Surrogate-model predictions

ML-estimated HSE06 run on crystalline InGaZnO4, with Ga and Zn ordered in rows, complex of a Na_In substitution and Sr at a Zn site (remark: shallow levels aren't counted) finished: transition level for +1/0 relative to the VBM = 0.41 eV
estimated HSE06 run on baddeleyite (ZrO2), N on O's site next to W on Zr's site (remark: shallow levels aren't counted) finished: ε(+6/+4) − E_V = 1.09 eV
ML-HSE06 run on MgO (Fm-3m), vacancy left by a missing O atom with an extra Mn atom between lattice sites as its nearest neighbour (remark: shallow levels aren't counted) finished: transition level for 0/-1 relative to the VBM = 6.06 eV
ML-estimated HSE06 run on theta-Al2O3, C on the Al sublattice directly beside the Zr-on-Al substitution (remark: shallow levels aren't counted) finished: ε(-1/-2) referenced to the valence band edge = 5.51 eV